# Estimates from a network trained on simulations for known or invented materials (not simulated directly)

Q: What does ML-r2SCAN give for the V$_{Si}^{0}$ defect in triuranium disilicide (P4/mbm, No. 127) (Si-rich)?
A: The formation energy is 2.73 eV.

Q: What does ML-r2SCAN give for the V$_{Si}^{0}$ defect in LaMg$_{4}$Si$_{2}$ (P4$_{2}$/mnm, No. 136) (Si-rich)?
A: The formation energy is 2.02 eV.

Task: estimate the ML-r2SCAN result for the V$_{Zn}^{0}$ defect in Zn$_{2}$Ge$_{3}$O$_{8}$ (P4$_{3}$32, No. 212) (Zn-rich).
Answer: formation energy 7.20 eV

Q: What does ML-r2SCAN give for the V$_{Bi}^{0}$ defect in Sc$_{5}$KZnBi (Fmmm, No. 69) (Bi-rich)?
A: The formation energy is 3.68 eV.

Task: estimate the ML-r2SCAN result for the V$_{O}^{0}$ defect in TcSb$_{2}$Pb$_{2}$S$_{6}$O$_{25}$ (P$\bar{1}$, No. 2) (O-rich).
Answer: formation energy 2.31 eV

Task: estimate the ML-r2SCAN result for the V$_{Ca}^{0}$ defect in CA2 (C2/c, No. 15) (Ca-rich).
Answer: formation energy 11.50 eV

Task: estimate the ML-r2SCAN result for the V$_{Se}^{0}$ defect in CuPb$_{2}$GaSe$_{4}$ (I$\bar{4}$2m, No. 121) (Se-rich).
Answer: formation energy 2.18 eV

Task: estimate the ML-r2SCAN+U result for the V$_{Hg}^{0}$ defect in HgNiO$_{2}$ (P6$_{3}$/mmc, No. 194) (Hg-rich).
Answer: formation energy 2.28 eV